* Mg₇Ga₂SnPd₁₄ in P4/mmm: ML-r2SCAN resistivity times mean free path along best axis 11.9 ×10⁻¹⁶ Ω m²
* Sc₃CuHf₁₂ in P4/mmm: ML-r2SCAN resistivity times mean free path along best axis 15.1 ×10⁻¹⁶ Ω m²
* RuCoZn₆ in Cmmm: ML-r2SCAN resistivity times mean free path along best axis 17.2 ×10⁻¹⁶ Ω m²
* La₃TeO₂ in P3̄m1: ML-r2SCAN+rVV10 resistivity times mean free path along best axis 18.8 ×10⁻¹⁶ Ω m²
* ZnCd3In2Ag6 in Cmce: ML-r2SCAN resistivity times mean free path along best axis 11.2 ×10⁻¹⁶ Ω m²
* MnNbN in P4/nmm: ML-r2SCAN resistivity times mean free path along best axis 10.8 ×10⁻¹⁶ Ω m²
* Hf₄GaNi₁₂AsRh in Pnma: ML-r2SCAN resistivity times mean free path along best axis 22.1 ×10⁻¹⁶ Ω m²
* NiAuGe2 in P-3m1: ML-r2SCAN resistivity times mean free path along best axis 8.9 ×10⁻¹⁶ Ω m²